Task: estimate the ML-r²SCAN result for Li2InSe3 [Cc].
Answer: elastic constant (C12) 26 GPa

Task: estimate the ML-HSE06 result for Mg3Ga2N4 [C2/c].
Answer: volume 11.3 Å³ per atom

Q: What does ML-r²SCAN give for MgRh5Pd4 [P4/mmm]?
A: The elastic constant (C12) is 118 GPa.

Q: What does ML-r²SCAN give for ordered Hg0.5Zn0.5Se [Cm]?
A: The mean sound speed is 1.88 km/s.

Task: estimate the ML-r²SCAN result for Ba2Ca(PO4)2 [P63].
Answer: distance to the next valence band 0.000 eV

Task: estimate the ML-r2SCAN+rVV10 result for BaSr2NiBO2N [P4/nmm].
Answer: density 5.46 g/cm³

Q: What does ML-r2SCAN+rVV10 give for La4Mg6Ga2SiTe3As3 [C2/m]?
A: The states at Fermi level with spin-orbit coupling is 0.205 per eV per atom.

Q: What does ML-r2SCAN+rVV10 give for Bi3PS3 [P21/m]?
A: The distance to the next valence band is 0.078 eV.

Task: estimate the ML-r²SCAN result for ScRuIrGa [F-43m].
Answer: lowest plasmon 15.3 eV

Q: What does ML-r2SCAN+rVV10 give for BaBAsS4 [Pnma]?
A: The electron density of states mass is 1.69 m_e.

Task: estimate the ML-r2SCAN+rVV10 result for Cr2SiSe5 [P312].
Answer: largest atomic moment 2.93 μB

Q: What does ML-r²SCAN give for Tl5Ir4Sn10 [P4/mbm]?
A: The volume is 24.1 Å³ per atom.

Q: What does ML-r²SCAN give for Tm2Mn3Ge3Te8 [Amm2] (remark: 4f moments left out)?
A: The magnetisation is 0.000 T.

Q: What does ML-r2SCAN+rVV10 give for BaSrZn [P4/mmm]?
A: The Debye temperature is 166 K.

Task: estimate the ML-r²SCAN result for RbEuCr2O8 [C2/m].
Answer: transverse sound speed 1.98 km/s

Q: What does ML-r2SCAN+rVV10 give for ScZrGe2 [P2/c]?
A: The Young's modulus is 169 GPa.

Task: estimate the ML-r2SCAN+U result for Rb2NaCuO4 [P21/m] (for T = 300 K).
Answer: median free path (heat carriers) 9.9 nm

Task: estimate the ML-r²SCAN result for YGaTeO6 [P-1].
Answer: strongest infrared line 499 cm-1

Q: What does ML-r2SCAN+rVV10 shifted to the HSE06 gap give for Hg2TeO4 [C2/c]?
A: The efficiency of an ideal solar cell 0.5 μm thick by direct absorption is 3.7 %.

Q: What does ML-r2SCAN with HSE06 band edges give for V vacancy in Zn2PdV2O8 [P-1] (remark: further charges may be stable)?
A: The transition level below conduction band (+1/0) is 2.17 eV.

Task: estimate the ML-r2SCAN, against HSE06's band edges result for Sn on Hf's site in HfO2 [Pca21].
Answer: defect's deepest level, from the nearer band edge 1.39 eV

Task: estimate the ML-r²SCAN result for K3V4AgF24 [R-3m].
Answer: predicted least direct gap 1.51 eV

Task: estimate the ML-r²SCAN result for PbCd(BO3)2 [R-3].
Answer: isochoric specific heat at 298 K 0.377 J/(g K)

Task: estimate the ML-DD-r2SCANH result for NaAlC [F-43m].
Answer: excess of the least direct gap over the band gap by DD-r2SCANH 0.768 eV